Output of a DFT surrogate for possibly hypothetical materials

orthorhombic AgCuBa2As2 (space group Pmma, no. 51), neutral Ag vacancy (VAg), Ag-rich by ML-r2SCAN+rVV10 => energy of formation 0.2 eV
tetragonal CuCsTe2 (space group P4/nmm, no. 129), (001) surface plane by ML-r2SCAN+rVV10 => electron work function 2.0 eV
monoclinic Ru2Mg3Y4 (space group P2/m, no. 10) by ML-DFT (r2SCAN) => compression modulus 53 GPa
tetragonal PtIr2Er (space group P4/mmm, no. 123), (311) surface plane by ML-DFT-PBEsol => electron work function 4.2 eV
bcc Nb, dilute solid solution of vanadium by ML-DFT (r2SCAN) => ΔH_sol (elemental solute reference) 0.3 eV
amorphous Si87Mg13 oxynitride with 13% N by ML-DFT (r2SCAN) (remark: a learned potential made the glass) => energy of formation per atom -2.6 eV atom⁻¹
La15Pt7Ge9 (space group P21/m) by ML-DFT (r2SCAN) => modulus of elasticity in shear 28 GPa
a-SiO2-P2O5-Al2O3 (molar ratio 64.9:25:10.1) by ML-r2SCAN with HSE06's shift (remark: a learned potential made the glass; this method failed a lab check) => predicted E_Tauc 7.6 eV
triclinic Sc4SrBaO8 (space group P-1, no. 2), evaluated at temperature T = 300 K by ML-DFT (r2SCAN) => isotopically pure κph 4 W/(m K)
InAs2Se (space group C2/m) by ML-r2SCAN+rVV10 => modulus of elasticity in shear 17 GPa
amorphous Al63Mo19Ca18 oxide by ML-r2SCAN+rVV10 (remark: a learned potential made the glass) => ΔE_form -3.0 eV atom⁻¹
Ga (010)/1L ZrNCl contact by ML-r2SCAN+rVV10 => rigid work of separation 0.2 J/m^2
trigonal CaZn2P2 (0001) deposited on trigonal Ge2As2Te5 (0001) by ML-r2SCAN+rVV10 with HSE06 band edges => Ev(CaZn2P2) - Ev(Ge2As2Te5) 0.2 eV
monolayer SnSe on Cu(110) by ML-r2SCAN+rVV10 => rigid work of separation 1.6 J/m^2
Ir(001) on CaO(110) (rock salt structure) by ML-r2SCAN+rVV10 (remark: this method failed a lab check) => ideal work of separation (W_sep) 2.2 J/m^2
amorphous Al0.9Sr0.1O0.88N0.38 on 4H-SiC by ML-r2SCAN with hybrid band edges (remark: a learned potential made the glass; this method failed a lab check) => Ec(Al0.9Sr0.1O0.88N0.38) - Ec(4H-SiC) 0.6 eV
triclinic Mg5Ca5Ge2B4O20 (space group P-1, no. 2) by ML-r2SCAN+U => conduction-band effective mass 0.5 m_0
a-Sm0.8Si0.2O1.6 on a GaN substrate by ML-r2SCAN with hybrid band edges (remark: a learned potential made the glass; this method failed a lab check; 4f levels left out) => Ec(Sm0.8Si0.2O1.6) - Ec(GaN) 1.9 eV
orthorhombic V4Nb6Hf5C15 (space group Cmcm, no. 63) by ML-DFT (r2SCAN) => E_form -0.8 eV atom⁻¹
a-Si0.62Al0.23Ti0.15O1.56N0.21 by ML-DFT (r2SCAN) (remark: a learned potential made the glass) => predicted Eg (with band tails) 2.4 eV
triclinic V2Cs8GeSe9 (space group P-1, no. 2) by ML-r2SCAN+rVV10 (remark: without LO-TO splitting) => ω_max(Γ) 359 cm^-1
W63Ta37 metallic glass by ML-DFT (r2SCAN) (remark: a learned potential made the glass; the modulus is about 15% above a fully relaxed glass's) => Young's modulus E 195 GPa
triclinic MnLa3Se6 (space group P1, no. 1) by ML-DFT (r2SCAN) => clamped-ion permittivity ε∞ computed with the r2SCAN functional 11
BaOs(TaO4)2 (space group C2/m) by ML-DFT (r2SCAN) => conduction-band effective mass 7 m_0